Surrogate-model predictions

ML-estimated r²SCAN+rVV10 predicts that the trigonal SiTe2 (10-10)/hexagonal Co (0001) interface has a work of separation of 2.08 J/m².

ML-estimated r²SCAN+rVV10 predicts that Im-3m W(110) on Cmcm TaB(001) has a work of separation of 5.48 J/m².

ML-estimated r²SCAN+rVV10 gives the orthorhombic ScAlN2 (010) [wurtzite (10-10)]/tetragonal SnF4 (001) interface a work of separation of 1.22 J/m².

ML-estimated r²SCAN+rVV10 gives the trigonal Zr5Te6 (10-10)/Heusler Co2FeSi (111) interface a work of separation of 2.87 J/m².

ML-estimated r²SCAN+rVV10 gives P63/mmc Ti(0001) on Pm-3n Nb3Au(111) a work of separation of 4.21 J/m².

ML-estimated r²SCAN+rVV10 predicts that Fd-3m YRh2(100) on P4/nmm LaOCl(001) (remark: this method failed a lab check: work of separation) has a work of separation of 0.67 J/m².

ML-estimated r²SCAN+rVV10 gives an Y (0001)/Si-terminated W5Si3 (110) (W5Si3 structure) stack (remark: this method has passed no lab check, and failed one on pairs that react) a work of separation of 3.09 J/m².

ML-estimated r²SCAN+rVV10 gives P4/nmm AcOBr(001) on P42/mnm MgH2(110) a work of separation of 0.58 J/m².

ML-estimated r²SCAN+rVV10 predicts that the fcc Rh (100)/fcc Pt (110) interface has a work of separation of 4.82 J/m².

ML-estimated r²SCAN+rVV10 gives the cubic Si (100)/tetragonal Tb2O2Te (102) interface a work of separation of 1.55 J/m².

ML-estimated r²SCAN+rVV10 gives Cu(001) on LaB6(111) (calcium hexaboride structure) (remark: this method has passed no lab check, and failed one on pairs that react) a work of separation of 2.15 J/m².

ML-estimated r²SCAN+rVV10 predicts that the cubic YPd3 (111)/cubic ScF3 (110) interface (remark: this method failed a lab check: work of separation) has a work of separation of 0.87 J/m².

ML-estimated r²SCAN+rVV10 gives the 413 MAX phase AlTi4N3 (0001)/orthorhombic LaYO3 (110) interface (remark: this method failed a lab check: work of separation) a work of separation of 2.38 J/m².

ML-estimated r²SCAN+rVV10 predicts that the orthorhombic Ti6Ge5 (010)/zinc-blende AlSb (110) interface (remark: this method failed a lab check: work of separation) has a work of separation of 1.46 J/m².

ML-estimated r²SCAN+rVV10 predicts that the orthorhombic Nb2C (100)/monoclinic TiS3 (10-1) interface (remark: this method failed a lab check: work of separation) has a work of separation of 3.05 J/m².

ML-estimated r²SCAN+rVV10 predicts that K(110) on TiO2(101) (anatase structure) (remark: this method failed a lab check: a work of adhesion's change between two substrates) has a work of separation of 1.05 J/m².

ML-estimated r²SCAN+rVV10 predicts that the trigonal TiTe2 (0001)/hexagonal Co (10-10) interface has a work of separation of 1.26 J/m².

ML-estimated r²SCAN+rVV10 predicts that the orthorhombic BaPd (111)/cubic Si (111) interface (remark: this method failed a lab check: work of separation) has a work of separation of 2.17 J/m².

ML-estimated r²SCAN+rVV10 predicts that the monoclinic MoO2 (10-1)/cubic SrHg (111) interface has a work of separation of 1.94 J/m².

ML-estimated r²SCAN+rVV10 predicts that a Tl (0001)/Al-terminated Ta2AlC (0001) (211 MAX structure) stack (remark: this method has passed no lab check, and failed one on pairs that react) has a work of separation of 1.48 J/m².

ML-estimated r²SCAN+rVV10 predicts that the rock-salt InTe (110)/rhombohedral PrAlO3 (11-20) interface (remark: this method failed a lab check: work of separation) has a work of separation of 0.82 J/m².

ML-estimated r²SCAN+rVV10 gives the orthorhombic Ni2Ge (101)/orthorhombic Li2PdO2 (001) interface (remark: this method failed a lab check: work of separation) a work of separation of 0.98 J/m².

ML-estimated r²SCAN+rVV10 gives the orthorhombic KCuO2 (010)/tetragonal KrF2 (112) interface a work of separation of 0.69 J/m².

ML-estimated r²SCAN+rVV10 predicts that the B2 YAg (100)/rock-salt SrPo (100) interface (remark: this method failed a lab check: work of separation) has a work of separation of 0.95 J/m².